compound & space group & case & theory & remark & result \\
\hline
amorphous Sb51As28S21 & - & - & ML-r2SCAN with HSE06's shift & a learned potential made the glass; this method failed a lab check & predicted optical band gap (Tauc) 0.37 eV \\
crystalline Tc3Zr on amorphous HfO2 & - & - & ML-r2SCAN meta-GGA & a learned potential made the glass & work of adhesion Wad for rigid separation 3.24 J m-2 \\
cubic LiBr(100)/monoclinic Nb₂O₅(100) junction & - & - & ML-r2SCAN+rVV10 & this method failed a lab check & work of separation (WoS) 0.53 J m-2 \\
tetragonal Y₂Ga₁₅Co₃Cu intermetallic & P4/mmm & - & ML-r2SCAN meta-GGA & - & shear modulus 54 GPa \\
Ca2Pb2MnO7 & P-421m & - & ML-r2SCAN meta-GGA & - & predicted band gap Eg 0.39 eV \\
Co₆₅Hf₂₅Cu₁₀ metallic glass & - & - & ML-r2SCAN meta-GGA & a learned potential made the glass & density (d) 11.12 g/cc \\
amorphous 67.1SnO₂·15.6Ta₂O₅·17.3WO₃ & - & - & ML-r2SCAN+rVV10 & a learned potential made the glass & tensile modulus 99 GPa \\
tetragonal strontium magnesium nickel phosphide Sr₂MgNi₇P₃ & P4mm & - & ML-r2SCAN meta-GGA & - & electron-phonon resistivity at 300 K 37.3 uOhm cm \\
cubic RhSbSe & P2₁3 & Cl-on-Se substitution & ML-HSE06 hybrid DFT & further charges may be stable & E(1+/0) - E_VBM 1.12 eV \\
tetragonal CdIn₂SiAs₄ & I4̄2m & Li-on-Cd substitution & an ML model of the study of a defect (r2SCAN+rVV10, against HSE06's band edges) & further charges may be stable & ΔHf of the defect at EF = E_VBM + Eg/2 in its most favorable growth limit 0.42 eV \\
K/3C-SiC(001) & - & - & ML-r2SCAN with HSE06 band edges & this method failed a lab check & n-type barrier height 0.77 eV \\
VH₂/diamond(001) & - & - & ML-r2SCAN with HSE06 band edges & this method failed a lab check & n-type barrier height 4.00 eV \\